Al2CdO7Y2 in P-421m, No. 113, (211) surface plane by ML-DFT (r2SCAN) => specific surface energy 1.33 J/m2
Ho2Te5 in Cmcm, No. 63 by ML-vdW-DF-cx (remark: 4f levels left out) => predicted bandgap 0.00 eV